Machine-learning estimates, not calculations

Within estimated r²SCAN+rVV10, HfRu(100) (Pm-3m)/Si2N2O(110) (Cmc2_1) (remark: this method failed a lab check: work of separation) is found to have a work of separation W_sep of 3 J/m2.

Within estimated r²SCAN+rVV10, TiSi(110) (Pnma)/ZrC(100) (Fm-3m) is found to have a work of separation W_sep of 2.3 J/m2.

LaZn5(0001) (P6/mmm)/Mg(0001) (P6_3/mmc) was studied in estimated r²SCAN+rVV10, where its work of separation W_sep equals 2.3 J/m2.

CsS(010) (Immm)/MgSb2O6(101) (P4_2/mnm) was studied in estimated r²SCAN+rVV10, where its work of separation W_sep equals 0.7 J/m2.